These calculated values have been blurred a little, so none is exact

compound	symmetry	system	theory	remark	result
hexagonal BN	-	N in place of one B atom beside N replacing a B atom	approximate HSE06	the host may rearrange around N_B–N_B(-1)	(0/-1) level measured from the valence band maximum 4.57 eV
HfZrO4	Pc	Ta substituting for Hf with one Y atom in place of a host Hf atom as its nearest neighbour, an ordered alloy	approximate HSE06	-	transition level above valence band (+1/0) 1.03 eV
4H-SiC	-	complex of one Al atom in place of a host Si atom and Be occupying one Si site at nearest-neighbour separation	approximate HSE06	Al_Si–Be_Si(+1) may not be converged; at or just beyond a band edge in HSE06	+1/0 level relative to the VBM -0.32 eV
m-HfO2	-	N atom at an interstitial site beside Ta at a Hf site	approximate HSE06	Ta_Hf–N_i can rearrange into a lower defect	ε(+3/+2) referenced to the valence band edge 2.07 eV
hexagonal La2O3	P-3m1	vacancy of O next to a vacancy of O	approximate HSE06	-	position of the 0/-1 level above the VBM 4.86 eV
Si2N2O	Cmc21	Si vacancy next to H at an interstitial site	approximate HSE06	the host may rearrange around v_Si–H_i(+1); the host may rearrange around v_Si–H_i(-1)	thermodynamic +1/-1 level above the valence band 2.6 eV
bixbyite In2O3	-	Mo in place of one In atom beside Ge substituting for In	approximate HSE06	-	E(+4/+3) − E_VBM 1.51 eV
3C-GaP	-	nearest-neighbour pair of Si on the Ga sublattice and Si at a site normally held by Ga	approximate HSE06	-	thermodynamic +1/0 level above the valence band 2.4 eV
zircon, ZrSiO4	-	N on O's site next to a vacancy of O	approximate HSE06	-	thermodynamic charge transition level (+3/+2) from the valence band 0.88 eV
theta-Al2O3	C2/m	vacant O site beside an O vacancy	approximate HSE06	-	transition level above valence band (0/-1) 6.7 eV
α-quartz SiO2	-	nearest-neighbour configuration of C on the Si sublattice and the Hf-on-Si substitution	approximate HSE06	C_Si–Hf_Si can rearrange into a lower defect	transition level above valence band (+1/0) 1.34 eV
rutile GeO2	P42/mnm	substitutional N on the O sublattice	approximate HSE06	-	thermodynamic charge transition level (0/-1) from the valence band 2.65 eV
beta-Si3N4	-	C at a N site paired with Si substituting for N	approximate HSE06	-	ε(0/-2) − E_V 4.47 eV
wurtzite AlN	P63mc	C in place of one N atom	approximate HSE06	C_N(+5) may not be converged; C_N(+4) may not be converged	transition level above valence band (+5/+4) 0.1 eV
β-Ga2O3	-	S_O-Zn_Ga complex	approximate HSE06	S_O–Zn_Ga(+5) can rearrange into a lower defect; S_O–Zn_Ga(+5) has rearranged away from the named sites; S_O–Zn_Ga(+5) may not be converged; the host may rearrange around S_O–Zn_Ga(+5)	thermodynamic charge transition level (+5/+3) from the valence band 0.91 eV
cubic Y2O3	-	Ge on Y's site next to Ge on Y's site	approximate HSE06	some electrons of Ge_Y–Ge_Y(-4) may be the host's own; the host may rearrange around Ge_Y–Ge_Y(-4)	position of the -2/-4 level above the VBM 5.53 eV
monoclinic ZrO2	-	Hf_Zr-O_i complex	approximate HSE06	-	energy of the +2/0 transition above the valence band top 0.59 eV
diamond (C)	-	nitrogen on the carbon site	approximate HSE06	-	transition level for 0/-1 relative to the VBM 4.44 eV
HfSiO4	I41/amd	N on the O site next to a Si atom occupying a Hf site	approximate HSE06	-	E(-2/-3) − E_VBM 6.04 eV
CuAu-I ordered InGaAs2	-	Be on the Ga site paired with the Ga vacancy, an ordered alloy	approximate HSE06	Be_Ga–v_Ga can rearrange into a lower defect	transition level above valence band (-2/-3) 0.71 eV
zinc-blende AlAs	F-43m	Te_As substitutional defect and the Te-on-As substitution side by side	approximate HSE06	the host may rearrange around Te_As–Te_As(0)	energy of the +2/0 transition above the valence band top 1.49 eV
C-type Sc2O3	-	Mg on the Sc sublattice in the first coordination shell of the O monovacancy	approximate HSE06	-	ε(0/-1) above the valence band maximum 5.02 eV
wurtzite ZnO	-	nearest-neighbor pair of a vacancy on the zinc site and a vacancy on the oxygen site	approximate HSE06	-	transition level above valence band (+2/+1) 0.52 eV
anatase TiO2	-	H_i defect directly beside a single Al atom replacing Ti	approximate HSE06	-	position of the +1/0 level above the VBM 0.32 eV